Estimated by a model fitted to DFT

Q: What does ML-HSE06 give for B on W's site next to B on W's site in bulk 2H-WS2 (remark: shallow levels aren't counted)?
A: The -1/-2 charge-state transition energy above the VBM is 0.68 eV.

Task: estimate the ML-HSE06 result for C on Si's site next to Y on Si's site in low quartz (SiO2).
Answer: binding energy of the 0 complex 1.52 eV

Task: estimate the estimated r2SCAN result for Si migration by the interstitial mechanism in GaN (space group P63mc) (wurtzite, charge 0).
Answer: migration barrier 1.13 eV

Q: What does surrogate HSE06 give for the Fe-on-B substitution and Re at a site normally held by B on neighbouring sites in cubic BAs (space group F-43m)?
A: The binding energy with pair and constituents neutral is 1.87 eV.

Task: estimate the ML-HSE06 result for Fe(i) carrying total charge +1 in MgO (rock-salt).
Answer: long-range migration barrier 0.26 eV

Task: estimate the surrogate HSE06 result for substitutional S on the O site next to one B atom in place of a host Zr atom in monoclinic ZrO2 (remark: shallow levels aren't counted).
Answer: transition level above valence band (+1/-1) 2.38 eV

Q: What does estimated HSE06 give for Ge on Be moving with a neighbouring V_Be [0] in BeO (wurtzite)?
A: The activation energy for migration is 2.33 eV.

Q: What does ML-predicted r2SCAN give for the B interstitial, q = +3 in GeO2 (space group P3121) (α-quartz)?
A: The rate-limiting migration barrier is 0.91 eV.

Q: What does surrogate HSE06 give for a nearest-neighbor pair of C substituting for Ce and Al substituting for Ce in ceria (CeO2) (space group Fm-3m)?
A: The binding energy (positive if they attract) (Al_Ce(+1) + C_Ce(+2) → Al_Ce–C_Ce(+3)) is 1.28 eV.

Q: What does surrogate HSE06 give for Ga on Ca's site next to interstitial Mn in fluorite CaF2?
A: The complex binding energy for total charge +3 is -0.24 eV.

Q: What does ML-DFT-r2SCAN give for vanadium diffusing interstitially in InGaZnO4 (space group P2/m, #10) (ordered crystalline, doubly positive)?
A: The migration barrier is 1.09 eV.

Task: estimate the estimated HSE06 result for the Fe_Ga-Hf_Ga pair in β-Ga2O3 (space group C2/m).
Answer: binding energy (positive if they attract) (Fermi level at the conduction band's bottom) 0.61 eV